MnIr5In (P4/mmm) by ML-r2SCAN -> Drude plasma energy ħΩ_p 4.26 eV
glassy AlLaHfOxNy (Al:La:Hf = 61:25:14, O:N = 50:50) by ML-r²SCAN+rVV10 (remark: a learned potential made the glass) -> tensile modulus 132 GPa
I4/mmm Ca₄Bi₂O(001)/Immm RbO(011) interface by ML-r²SCAN+rVV10 with HSE06 band edges -> Ev(Ca₄Bi₂O) - Ev(RbO) 0.55 eV
LaSi/c-BN(110) metal-semiconductor junction by ML-r²SCAN with HSE06 band edges (remark: this method failed a lab check) -> n-type SBH 2.27 eV